Estimated by a model fitted to DFT

estimated HSE06 gives one P atom in place of a host Si atom directly beside the S_C substitutional defect in 3C-SiC in F-43m an energy released by the reaction P_Si(+1) + S_C(+2) + 2 e⁻ → P_Si–S_C(+1) of -0.18 eV. estimated HSE06 predicts that a copper interstitial paired with an O_i interstitial in wurtzite GaN has a fixed-charge binding energy for Cu_i(+1) + O_i(-2) → Cu_i–O_i(-1) of 1.54 eV. surrogate HSE06 gives the nearest-neighbour configuration of O at a site normally held by C and a single Au atom replacing C in cubic diamond (C) (remark: shallow levels aren't counted) a +1/0 thermodynamic level below the CBM of 4.02 eV. ML-estimated r2SCAN gives P on O moving with a neighbouring V_O in the -1 charge state in rock-salt MgO an energy barrier for diffusion (excluding formation) of 4.94 eV. ML-HSE06 gives migration of interstitial As in HfSiO4 in I41/amd (zircon-type, charge +1) a migration barrier of 0.64 eV. surrogate HSE06 predicts that the F_As-V_As pair with charge +1 in InGaAs2 (ordered zinc-blende) has a migration barrier of 2.42 eV. estimated HSE06 gives a complex of gold substituting for silicon and an extra, interstitial nickel atom in silicon a binding energy for E_F pinned at mid-gap of 0.64 eV. ML-estimated HSE06 predicts that Ca substituting for Si next to Nb replacing a Si atom in β-Si3N4 in P63/m has an energy released by the reaction Ca_Si(-2) + Nb_Si(0) → Ca_Si–Nb_Si(-2) of 0.36 eV. ML-HSE06 predicts that a complex of calcium replacing a zirconium atom and lithium on the zirconium site in monoclinic ZrO2 in P21/c (remark: shallow levels aren't counted) has a E(-3/-5) − E_VBM of 2.41 eV. estimated HSE06 gives a nearest-neighbor pair of a N interstitial and Na on the Hf site in baddeleyite-type HfO2 a binding energy (positive if they attract) (Na_Hf(-1) + N_i(+3) → Na_Hf–N_i(+2)) of 2.37 eV. estimated HSE06 predicts that S substituting for N as a nearest neighbour of an extra Be atom between lattice sites in wurtzite AlN has a complex binding energy for total charge 0 of 0.44 eV. ML-r2SCAN predicts that the +1 state of Br in interstitial configuration in hexagonal La2O3 has a migration barrier of 1.05 eV.